These calculated values have been blurred a little, so none is exact.

For the germanium-lithium pair (GeGa–LiGa) in α-GaN, the binding energy (positive if they attract) (between neutral defects) at the approximate HSE06 level of theory is about 3.22 eV.
Within the approximate HSE06 approximation, the binding energy (positive if they attract) (between neutral defects) for Se on Si's site next to interstitial Ni in diamond cubic Si (Fd-3m) takes the value about 0.27 eV.
System: a zinc-vacancy complex (ZnSi–VSi) in diamond cubic Si (Fd-3m); functional: approximate HSE06; binding energy (positive if they attract) (between neutral defects): about 2.11 eV.
If approximate HSE06 is used for the nitrogen-oxygen pair (N_Ge–O_i) in alpha-Ge, the resulting binding energy (positive if they attract) (between neutral defects) is 0.99 eV.
If you need the binding energy (positive if they attract) (between neutral defects) for N on C's site next to S on C's site in C (Fd-3m), approximate HSE06 gives 2.48 eV.
[approximate HSE06] The binding energy (positive if they attract) (between neutral defects) for the germanium-hydrogen pair (Ge_Ga–H_i) in beta-Ga2O3 is about 0.6 eV.
In approximate HSE06, the binding energy (positive if they attract) (between neutral defects) associated with the carbon-germanium pair (CN–GeSi) in β-Si3N4 is 0.24 eV.
Property: binding energy (positive if they attract) (between neutral defects); system: the arsenic-carbon pair (AsN–CN) in alpha-GaN; approximate HSE06 value: 0.5 eV.
Going by approximate HSE06, the binding energy (positive if they attract) (between neutral defects) for interstitial H next to interstitial H in α-quartz GeO2 (P3121) should be 2.4 eV.
The binding energy (positive if they attract) (between neutral defects) that approximate HSE06 assigns to the aluminum-aluminum pair (AlGe–AlGe) in diamond-cubic Ge (remark: Al_Ge–Al_Ge(0) may not be converged) is about -0.63 eV.
The approximate HSE06 value of the binding energy (positive if they attract) (between neutral defects) for the fluorine-fluorine pair (FO–FO) in ZrSiO4 (I41/amd) (remark: F_O–F_O(0) has rearranged away from the named sites; the host may rearrange around F_O–F_O(0)) is about 1.5 eV.
With exchange and correlation described by approximate HSE06, the binding energy (positive if they attract) (between neutral defects) for the nitrogen-hydrogen pair (N_Si–H_i) in diamond cubic Si (Fd-3m) is 2.32 eV.
